Estimates, from a fitted model

Columns: ML-estimated bandgap [eV]; ML-estimated Debye temperature θ_D [K]; ML-estimated dielectric constant
K2SmSe10 is 1.61 172 12.1
Ga2Bi4Pb4S13 is 1.30 194 64
Gd2ScCoO6 is 2.65 470 20.1
RbTaSe2O7 is 4.50 264 19.6
Sr0.01Ba0.99O is 4.27 288 51
Tl4Sn5Bi7.6Cr0.4Se24 is 0.60 159 67
Zn5.3GaSn0.7O8 is 3.00 434 9.5
Te0.89Se0.11 is 0.49 152 39.4